Surrogate-model predictions

[ML-HSE06] monoclinic ZrO2, Ge_Zr-In_Zr complex (remark: shallow levels aren't counted): energy of the -1/-3 transition below the conduction band bottom = 1.32 eV